1. orthorhombic CaTb$_2$Se$_4$ (calcium terbium selenide) [No. 62], paired Se-on-Tb and Tb-on-Se antisites, charge: 0: ML-r2SCAN meta-GGA defect formation energy E$_{form}$ of a closely spaced antisite pair 5.7 eV